Q: What does ML-r2SCAN meta-GGA give for TbCo₃Ga₂ in #191?
A: The intensity reflection coefficient at 650 nm is 55.2 %.

Q: What does ML-r2SCAN meta-GGA give for Zr3Ir2Rh in P4/mmm?
A: The intensity reflection coefficient at 650 nm is 56.5 %.

Task: estimate the ML-r2SCAN meta-GGA result for Mn₆ZnAl in #123.
Answer: intensity reflection coefficient at 650 nm 52.2 %

Task: estimate the ML-r2SCAN meta-GGA result for Y₂Ag₂Ge₃ in #63.
Answer: intensity reflection coefficient at 650 nm 50.4 %

Task: estimate the ML-r2SCAN meta-GGA result for TaVMoNb in #216.
Answer: intensity reflection coefficient at 650 nm 56.5 %

Q: What does ML-r2SCAN meta-GGA give for CaAu₂Cd₉ in #20?
A: The intensity reflection coefficient at 650 nm is 76.7 %.

Q: What does ML-r2SCAN+rVV10 give for LiCr₆Ag₂Te₃Se₆S₃ in #6?
A: The intensity reflection coefficient at 650 nm is 31.7 %.

Q: What does ML-r2SCAN meta-GGA give for Mo₃Rh₃Pd₂ in #71?
A: The intensity reflection coefficient at 650 nm is 69.5 %.

Q: What does ML-r2SCAN meta-GGA give for Fe₂Cu₇ in #162?
A: The intensity reflection coefficient at 650 nm is 66.9 %.

Task: estimate the ML-r2SCAN meta-GGA result for Sc₇P₄Rh₇Se₂S₂ in #123.
Answer: intensity reflection coefficient at 650 nm 43.1 %

Q: What does ML-r2SCAN meta-GGA give for MoPd₃ in #59?
A: The intensity reflection coefficient at 650 nm is 64.6 %.

Task: estimate the ML-r2SCAN+U result for Ba₂IrO₆ in #225.
Answer: intensity reflection coefficient at 650 nm 30.6 %

Q: What does ML-r2SCAN meta-GGA give for La4Pt5Cu in C2/m?
A: The intensity reflection coefficient at 650 nm is 45.9 %.

Q: What does ML-r2SCAN meta-GGA give for Nb₁₄V₆Mo₁₇Pd in #123?
A: The intensity reflection coefficient at 650 nm is 62.3 %.

Task: estimate the ML-r2SCAN meta-GGA result for Mg₂RhAl in #38.
Answer: intensity reflection coefficient at 650 nm 58.2 %

Task: estimate the ML-r2SCAN meta-GGA result for Mg2Pt3Ag in Cmmm.
Answer: intensity reflection coefficient at 650 nm 60.5 %